Values estimated by a neural network for possibly hypothetical materials (not calculations).

ML-r2SCAN+U predicts that MnCrSbF6 in C2/c has an estimated bandgap energy of 1.45 eV. ML-r²SCAN gives Pt2Sn3 in contact with InAs(001) an energy per unit interface area of 0.74 J m⁻². ML-r2SCAN+rVV10 predicts that amorphous Ge20S57Te23 (remark: a learned potential made the glass) has a gravimetric density of 3.46 g/cm3. ML-r²SCAN predicts that amorphous Mg36Al30Si20Y14 oxide (remark: a learned potential made the glass) has an estimated Eg (with band tails) of 4.16 eV. ML-r²SCAN predicts that C16H14O2 in P2_12_12 has an electron effective mass m* of 5.1 m_e. ML-HSE gives a (010)-oriented surface of ordered Sn0.75Si0.25O2 in Immm (from the bulk band edges) an E_vac − E_VBM of 8.96 eV. an ML model of the study of adsorption in HSE06+D4 (starting from r2SCAN+rVV10's structures) gives a (110)-oriented surface of LuCo4B4 in P4_2/n a HSE06-D4 adsorption energy of CO of -2.24 eV. ML-r2SCAN+U gives YBi3Mn4O14 in R32 an electron effective mass m* of 1.04 m_e. ML-HSE predicts that BePtMo2O8 in P4_2/m has an estimated bandgap energy of 3.22 eV. ML-r²SCAN gives Ge and Mg on each other's sites in Mg3Ge2 in R-3c (charge: 0) an energy cost of swapping two nearby atoms of 1.86 eV. ML-r²SCAN predicts that HgSe in F-43m has an orientation-averaged linear expansion coefficient α(300 K) of 4.9 ppm/K. ML-r2SCAN+rVV10 predicts that a NdHg(100) (Pm-3m)/CaCd2As2(0001) (P-3m1) stack, lattice match 2 (remark: this method failed a lab check) has a work of interfacial separation of 1.91 J m⁻². ML-r2SCAN+rVV10 predicts that amorphous Bi31Ga69 (remark: a learned potential made the glass) has a formation energy per atom of 0.12 eV atom⁻¹. ML-r²SCAN predicts that the (101) surface of La7Nb24VO72 in P1 (from the bulk band edges) has an E_vac − E_VBM of 5.61 eV. an ML model of the study of adsorption in HSE06 (starting from r2SCAN's structures) gives a (010)-oriented surface of Ca6La3VSn2Pd5 in Pmmn an adsorption energy E_ads of O at the HSE06 level of -2.13 eV. ML-HSE gives Rb6Hf3Mg2CuS12 in P-1 an estimated bandgap energy of 1.18 eV. ML-r2SCAN+rVV10 with HSE06 band edges predicts that YF3(010) (Pnma) contacted by Y2C(10-14) (R-3m) (remark: this method failed a lab check) has an electron injection barrier of 2.23 eV. ML-r2SCAN+D4 predicts that Rb2CeNi3S6 in Fmmm has an estimated bandgap energy of 0.58 eV. ML-r²SCAN predicts that Ba8AuSn2 in C2/m has a G of 9.3 GPa. ML-r²SCAN predicts that amorphous magnesium indium gallium oxide (Mg0.36In0.33Ga0.31O1.32) (remark: a learned potential made the glass) has a DC dielectric constant of 12.7. ML-r2SCAN+rVV10 gives LiCdCl4 in P21/c a formation energy per atom of -1.36 eV atom⁻¹. ML-r²SCAN gives the (001) surface of ZrIr12Pb3 in P4/mmm an energy of sulfur adsorption with the regularized-restored SCAN (r²SCAN) functional of -0.49 eV. ML-r2SCAN+rVV10 predicts that a Na(110) (Im-3m)/WP2(010) (Cmc2_1) stack (remark: this method failed a lab check) has a work of interfacial separation of 1.35 J m⁻². ML-r2SCAN with HSE06 band edges gives Mg on La's site in LaSb3O9 in Cmcm (in the growth that favours it most) (remark: further charges may be stable) a defect formation energy at mid-gap of 2.76 eV. ML-HSE06 with spin–orbit coupling predicts that the interface of GaAs1−xPx (x = 0.375) with In0.625Al0.125Ga0.25As0.25P0.75, pseudomorphic on In0.2Ga0.8As(001) (remark: this method failed a lab check) has a CBO (In0.625Al0.125Ga0.25As0.25P0.75 − GaAs0.625P0.375) of -0.11 eV. ML-r2SCAN+rVV10 gives a MgGeP2(110) (I-42d)/CdS(100) (F-43m) stack (remark: this method failed a lab check) a work of interfacial separation of 1.04 J m⁻². ML-r2SCAN+rVV10 gives a (102)-oriented surface of Pt2InZn in P4/mmm a vacuum work function of 4.84 eV. ML-r2SCAN+U gives kagome-staircase Ni3V2O8 a bulk elastic modulus of 144 GPa. an ML model of the study of a defect (r2SCAN, against HSE06's band edges) gives the Mo(Cu) defect in Cu2HgGeTeS3 in Cm (remark: further charges may be stable) an E_form (mid-gap Fermi level, growth conditions favoring the defect) of 2.96 eV. ML-r²SCAN gives La2N2S in C2/c a static dielectric constant of 25.0. ML-RPBE predicts that a (21-30)-oriented surface of RbWO3 in P6_3/mmc has a RPBE adsorption energy of H of -0.16 eV. ML-r²SCAN gives a (103)-oriented surface of La2UO6 in Immm (from the bulk band edges) an E_vac − E_VBM of 6.19 eV.